In place of calculations or measurements, all entries below give a machine-learned model's estimate of what the named method would yield. Some random noise has been added.

According to ML-predicted r2SCAN+rVV10, the relaxed adhesion energy (work per area to split the interface, minimized over which surface keeps the impurity) for the interface between Fe(110) and delafossite-type PtCoO2(11-20) containing 7.8e14 atoms/cm² of N (remark: this method has passed no lab check, and failed one on pairs that react) equals 2.6 J/m².
Within ML-predicted HSE06, the neutral binding energy (referenced to the two isolated neutral defects, positive if pairing is favoured) for rutile SnO2 containing Cu at an interstitial site and the La-on-Sn substitution as nearest neighbours comes to 3.3 eV.
According to ML-predicted r2SCAN, the segregation energy for a single N atom replacing Ge at the junction of amorphous TiO2 and Ge(001) (remark: an idealized interface; a learned potential made the glass) equals -1.21 eV.
Note that the ML-predicted HSE06 neutral-pair binding energy (positive when the pair is more stable than its separate neutral parts) for substitutional P on the Si site next to interstitial Co in SiGe, ordered as zinc blende (the real alloy is random) is 0.48 eV.
The table lists the ML-predicted HSE06 pair binding strength (energy by which the neutral pair lies below its separate neutral constituents) for the C_Se substitutional defect immediately neighbouring one Cr atom in place of a host Mo atom in monolayer MoSe2 as 0.7 eV.
Turning to the Sc interstitial at the YSe/Si(001) interface (remark: an idealized interface), the ML-predicted r2SCAN dopant segregation energy amounts to -1.54 eV.
